Machine-learning estimates (not simulated directly):

Calculations on a pair of Sn_Zr and Zr_Sn antisite defects in CaZrSnO₅ (P1̄) (charge: 0) with ML-r2SCAN yield an energy to exchange two nearby atoms of 0.14 eV. With ML-r2SCAN, we obtain for Sn₂Sr₇Pd₆ (R3) a predicted band gap of 0.00 eV. Calculations on Lu₂TiVCdGe (P4̄) with ML-r2SCAN yield a plasma frequency of 1.64 eV. With ML-r²SCAN+U, we obtain for Ti₈Al₃Ga₂₁O₄₈ (Cmmm) a shear modulus of 89 GPa. Calculations on TiNi₂Al₅ (I4/mmm) with ML-r2SCAN yield a resistivity at 300 K of 15.8 μΩ cm. Calculations on the Mg₃HfO₂(ScO₃)₂ (1 1 1̄) surface (C2/m) (from the bulk band edges) with ML-r2SCAN yield an ionization potential of 5.74 eV. With ML-r2SCAN, we obtain for Sr₆AlIr₂O₁₂ (C2/m) a plasma frequency of 1.15 eV. Calculations on a film of Ge₀.₆Sc₀.₄O₁.₈ on 4H-SiC with ML-r²SCAN with hybrid band edges (remark: a learned potential made the glass; this method failed a lab check) yield an electron barrier of 0.35 eV. With ML-r2SCAN, we obtain for AgMgGaTe₃ (I4̄2d) a bulk modulus of 42.4 GPa. With ML-r²SCAN+U, we obtain for Li₂Ti₃SiSnPoO₁₂ (P4₁22) an energy of formation of -2.64 eV per atom. With ML-r²SCAN+rVV10 with HSE06 band edges, we obtain for the interface between Os(0001) and AlN(112̄0) (wurtzite structure) an electron barrier of 3.16 eV. With ML-r²SCAN+rVV10, we obtain for O₃H₄N₄ (C2/c) a hole mass of 6.4 m_e. With ML-r2SCAN, we obtain for the In₇SiCAs₇S₃₂ (1 1 0) surface (P1) a surface energy of 0.27 J/m². With ML-r2SCAN, we obtain for the interface between crystalline MgRhN₂ and Al₂O₃, with 2 O/nm² at the interface (remark: a learned potential made the glass; this method failed a lab check) an effective work function of 4.36 eV. With ML-r2SCAN, we obtain for BaSrGe₄O₁₀ (P4/ncc) an energy of formation of -2.23 eV per atom. Calculations on the FePd₁₅Sn₄ (1 1 0) surface (P4/mmm) with ML-r²SCAN+rVV10 yield a surface energy of 1.90 J/m². With ML-r2SCAN, we obtain for Pd₂Cu₂Sb (R3̄m) a plasma frequency of 6.49 eV. With ML-r²SCAN+rVV10, we obtain for Ti₉Se₂(010) [Pbam] grown on CuGaSe₂(101) [I4̄2d] (remark: this method failed a lab check) a work of separation of 1.74 J/m². With ML-r²SCAN with HSE06 band edges, we obtain for C on As's site in Ti2RhIrAs2 (Pm) (in the growth that favours it most) (remark: further charges may be stable) a formation energy with Fermi level in mid gap of 4.46 eV. With ML-r2SCAN, we obtain for the Au host with Tl solute at T = 550 K a free energy of segregation to grain boundaries of -0.39 eV. Calculations on the (0001) face of iron pernitride (FeN₂) (P3̄m1) with ML-r²SCAN+rVV10 yield a work function of 5.51 eV. Calculations on calcium selenate (CaSeO₄) (C2/c) (temp. 300 K) with ML-r2SCAN yield an isotopically pure lattice thermal conductivity of 3.3 W/(m K). Calculations on Pm-3m YPd3(100) on Fm-3m RbF(100), fit 2 with ML-r²SCAN+rVV10 with HSE06 band edges (remark: this method failed a lab check) yield an electron barrier of 1.06 eV. Calculations on Pt(111) on V2O5(001) (shcherbinaite structure) with ML-r²SCAN+rVV10 with HSE06 band edges yield an electron barrier of 0.50 eV. Calculations on NaMgF₃(010) [Pnma] on a Ba₃GeO(010) [Pnma] substrate with ML-r²SCAN+rVV10 with HSE06 band edges yield a valence offset (film less substrate) of -7.15 eV. With ML-r²SCAN+rVV10 with HSE06 band edges, we obtain for the interface between Mo(110) and Li₂SiO₃(100) (lithium metasilicate structure) an electron barrier of 2.54 eV. With ML-r2SCAN, we obtain for amorphous SiO2/HfO2 with an oxide layer of Nb, at 10.9×10¹⁴ cations/cm² (remark: a learned potential made the glass; this method failed a lab check; the HfO2 is largely crystalline) a threshold shift of -0.238 V. Calculations on Cu4RuC4S3O4 (R3m) with an ML model of a calculation of effective masses (r²SCAN on HSE06's structure, without spin-orbit coupling) yield a mean hole mass of 1.88 mₑ. Calculations on Be₅CdSi₈Hg₂As₁₆ (Fmm2) with ML-r2SCAN yield an electronic permittivity by r2SCAN of 11.4. With ML-r²SCAN+rVV10, we obtain for the interface between Re(0001) and Y₂Si₂O₇(110) (thortveitite structure) (remark: this method failed a lab check) a work of separation of 1.20 J/m². With ML-r2SCAN, we obtain for Sr₅Nb₄S₁₅ (P3̄m1) a static permittivity of 71. With ML-r2SCAN, we obtain for a neutral vacancy on the Sn sublattice in Tc₃Sn₁₈Pd₁₅RuRh (Amm2) (in the tin-rich limit) a defect formation energy of 2.04 eV.